Machine-learning estimates, not calculations

cubic PrCd (100)/rhombohedral PtCoO2 (0001) junction by estimated r2SCAN+rVV10 => work of separation (WoS) 5.23 J/m2
cubic BeTe (110)/orthorhombic RuAl2 (001) junction by estimated r2SCAN+rVV10 => work of separation (WoS) 1.14 J/m2